compound & space group & method & elastic constant C12 [GPa] \\
\hline
monoclinic Y2Ir2Si & C2/c & ML-DFT-r2SCAN & 106 \\